YPO4 [I41/amd], N on the O site (NO) / ML-HSE06 (remark: further charges may be stable) / acceptor ionization energy (0/-): 2.85 eV
strontium tungsten oxide Sr3W2O9 [C2], neutral O vacancy (VO), oxygen-rich environment / ML-r2SCAN / E_f: 4.86 eV
scandium sulfide ScS2 [P-62c], 300 K / ML-r2SCAN / isotopically pure lattice thermal conductivity: 4.0 W/m·K
P2Te2O9 [Cc], N on the O site (NO) / ML-r2SCAN with HSE06 band edges (remark: further charges may be stable) / acceptor ionization energy (0/-): 1.70 eV
Ba3TeO6 [I-42m] / ML-r2SCAN / E_f: -2.43 eV/atom
zirconium monosilicide (001)/SrMg2Bi2 (0001) / ML-r2SCAN+rVV10 with HSE06 band edges (remark: this method failed a lab check) / n-type SBH: 0.57 eV
manganese vanadium oxide Mn5V2O12 [Pmn21] / ML-HSE06 / high-frequency dielectric constant ε∞: 5.92
yttrium copper telluride YCuTe2 [P3m1] / ML-r2SCAN / average electron effective mass: 0.56 mₑ
Ra2MgSi2O7 (100) surface [C2/c], from the bulk band edges / ML-HSE06 / ionisation energy: 5.03 eV
Rh(001) on C(0001) (graphite structure) / ML-r2SCAN+rVV10 (remark: this method failed a lab check) / W_sep: 0.83 J/m²
calcium magnesium selenide Ca3MgSe4 [Pm-3m], Bi on the Se site (BiSe) / ML-r2SCAN+rVV10 with HSE06 band edges (remark: further charges may be stable) / trap level Et − Ev (+/0): 0.70 eV
amorphous As44Y30Ta26 oxide / ML-r2SCAN (remark: a learned potential made the glass) / E_form: -2.74 eV/atom
MgSb2 [C2/c], (11-1) surface / ML-r2SCAN / ionisation energy: 4.60 eV
NiMn [Cmcm], Mn and Ni on each other's sites, charge: 0 / ML-r2SCAN / defect formation energy E_form of a closely spaced antisite pair: 1.01 eV
K9LuTa4In2P2O24 [P-1] / ML-r2SCAN / shear modulus: 53 GPa
Al0.125Ga0.875As0.125P0.875/Al0.75Ga0.25As0.375P0.625 interface, coherently strained to (001)-oriented Si0.9375Ge0.0625 / ML-HSE06 with spin–orbit coupling (remark: this method failed a lab check) / conduction band offset Ec(Al0.75Ga0.25As0.375P0.625) − Ec(Al0.125Ga0.875As0.125P0.875): -0.21 eV